Estimated by a model fitted to DFT

compound  theory  remark  result
Pt(111) on Ti5Si3(10−10) (Mn5Si3 structure)  surrogate r²SCAN+rVV10  this method has passed no lab check, and failed one on pairs that react  work of interfacial separation per unit area 5.32 J/m^2
Ir3Ge7(100) on a CuSe2(101) substrate  surrogate r²SCAN+rVV10  -  interface separation energy 1.32 J/m^2
Fm-3m ZrB12(110) on Pnma TiSi(110)  surrogate r²SCAN+rVV10  -  interface separation energy 3.63 J/m^2
Al(100) on a MnO2(100) substrate  surrogate r²SCAN+rVV10  this method failed a lab check: work of separation  interface separation energy 3.71 J/m^2
HfMo2(100) on a Hf3Te2(001) substrate  surrogate r²SCAN+rVV10  -  interface separation energy 1.96 J/m^2
Mo2N(001) on a SrIn2O4(001) substrate  surrogate r²SCAN+rVV10  this method failed a lab check: work of separation  interface separation energy 2 J/m^2
CdTe(110) on an YNiSb(100) substrate  surrogate r²SCAN+rVV10  -  interface separation energy 1.11 J/m^2
I4/mmm Sr2TiO4(110) on C2/m AlWO4(20-1)  surrogate r²SCAN+rVV10  -  interface separation energy 1.55 J/m^2